Surrogate-model predictions

ML-predicted r²SCAN+rVV10 predicts that Fm-3m YN(100) on P-3m1 CaZn2P2(0001) has a work of interfacial separation of 1.38 J/m2.
ML-predicted r²SCAN+rVV10 gives tetragonal InGaSb2(100) [zincblende (110)]/tetragonal MgF2(100) a work of interfacial separation of 0.22 J/m2.